Estimated by a model fitted to DFT

## wurtzite GaN (space group P63mc), substitutional Na on the Ga sublattice next to interstitial Be
estimated HSE06 results
binding energy with the Fermi level at mid-gap: 3.04 eV

## C-type Sc2O3, Sn occupying one Sc site and C at an interstitial site on neighbouring sites
ML-HSE06 results
pair binding energy (Sn_Sc(+1) + C_i(-1) → Sn_Sc–C_i(0)): 0.71 eV

## α-Al2O3 (space group R-3c), C on O's site next to Fe on Al's site
estimated HSE06 results
binding energy for E_F pinned at mid-gap: 1.28 eV

## In0.5Ga0.5As, with In and Ga in alternate (001) planes (the real alloy is mostly random), nearest-neighbour configuration of one Li atom in an interstitial position and a single Sr atom replacing In
ML-predicted HSE06 results
equilibrium binding energy at the valence band's top: 0.4 eV

## wurtzite ZnO (space group P63mc), first-neighbour pair formed by the Li_i defect and the Br_O substitutional defect
surrogate HSE06 results
reaction energy gain for Br_O(+1) + Li_i(+1) → Br_O–Li_i(+2): -0.36 eV

## zinc-blende SiGe, Na_i defect and a vacancy on the Si sublattice on neighbouring sites, an ordered alloy
ML-HSE06 results
binding energy in the neutral charge state: 1.49 eV

## polar orthorhombic HfO2, Se at an O site beside N at an O site
ML-HSE06 results
complex binding energy, N_O(-1) + Se_O(0) → N_O–Se_O(-1): 0.13 eV

## 3C-SiC, Cl atom occupying a C site next to a Mn atom at an interstitial site
ML-predicted HSE06 results
binding energy (positive if they attract) (between neutral defects): 1.01 eV

## Si2N2O (space group Cmc21), B_Si-In_Si complex
ML-HSE06 results
binding energy for B_Si(0) + In_Si(-1) → B_Si–In_Si(-1): 0.66 eV

## diamond cubic Si, first-neighbour pair formed by substitutional Au on the Si site and substitutional Au on the Si site
ML-estimated HSE06 results
pair binding energy at total charge -2: 1.27 eV

## rutile GeO2, C interstitial and Y on the Ge sublattice side by side
ML-predicted HSE06 results
energy released by the reaction Y_Ge(-1) + C_i(+2) → Y_Ge–C_i(+1): 1.34 eV

## ZB GaAs, interstitial Na beside an extra, interstitial Cr atom
ML-estimated HSE06 results
fixed-charge binding energy (q = +1): 0.26 eV

## wurtzite AlN, substitutional Mn on the Al site and S substituting for N side by side
ML-estimated HSE06 results
charge-neutral pair binding energy: 4.03 eV

## bulk 2H-MoS2, first-neighbour pair formed by a vacancy on the Mo sublattice and N at a site normally held by S
ML-predicted HSE06 results
energy lowering upon pairing, N_S(0) + v_Mo(0) → N_S–v_Mo(0): 0.45 eV

## baddeleyite (ZrO2), Be atom occupying a Zr site paired with Ca on the Zr site
ML-HSE06 results
neutral complex dissociation energy: 1.54 eV

## β-Ga2O3, oxygen interstitial beside a sulfur atom occupying an oxygen site
surrogate HSE06 results
binding energy with the Fermi level at mid-gap: 1.07 eV

## β-Si3N4, As replacing a N atom next to an O_N substitution
surrogate HSE06 results
neutral-state association energy: 0.53 eV

## rhombohedral LaAlO3 (space group R-3c), 1NN complex of Nb at a site normally held by Al with Nb at a site normally held by Al
ML-predicted HSE06 results
complex binding energy, Nb_Al(0) + Nb_Al(+1) → Nb_Al–Nb_Al(+1): 0.51 eV

## HfZrO4 (space group Pc), extra Mn atom between lattice sites directly beside the Ga-on-Hf substitution, an ordered alloy
surrogate HSE06 results
energy lowering upon pairing, Ga_Hf(-1) + Mn_i(+1) → Ga_Hf–Mn_i(0): 0.93 eV

## zinc-blende InP, nearest-neighbor pair of a Te_P substitution and Ga in place of one P atom
surrogate HSE06 results
defect-pair binding energy for Ga_P(-1) + Te_P(+1) → Ga_P–Te_P(0): 0.35 eV

## α-quartz SiO2, nearest-neighbor pair of a nitrogen atom at an interstitial site and magnesium substituting for silicon
surrogate HSE06 results
pair binding energy at total charge -3: -1.48 eV

## crystalline InGaZnO4, with Ga and Zn ordered in rows, one As atom in place of a host In atom directly beside Si on the Zn sublattice
surrogate HSE06 results
Fermi-level-dependent binding energy at the conduction band's bottom: 0.18 eV

## C-type Y2O3, W_Y substitution paired with Zn on the Y site
ML-predicted HSE06 results
pair binding energy at total charge -1: 0.44 eV

## diamond-cubic Ge (space group Fd-3m), complex of the O interstitial and Zn occupying one Ge site at nearest-neighbour separation
ML-HSE06 results
stabilization energy of the pair in Zn_Ge(-2) + O_i(0) → Zn_Ge–O_i(-2): 0.03 eV